Estimates, from a fitted model

For each compound: ML-estimated band gap [eV]; ML-estimated formation enthalpy per atom [eV/at.]; ML-estimated polycrystalline bulk modulus [GPa]
HfTe₀.₁₁S₁.₈₉ | 1.41 -1.7 38.5
KAlCdS₃ | 3.41 -1.3 30.5
Bi₁.₉₄Sb₀.₀₆Te₃ | 0.17 -0.16 34.7
InBi₂Se₄Cl | 1.12 -0.54 39.3
Sb₂S₀.₆₄Se₂.₃₆ | 1.20 -0.26 29.5
Sr₀.₅₅Ge₀.₄₅Se | 1.62 -1.3 38.8
Be₆P₇ | 1.38 -0.41 98
MnBi0.5Sb1.5Te4 | 0.14 -0.25 31.9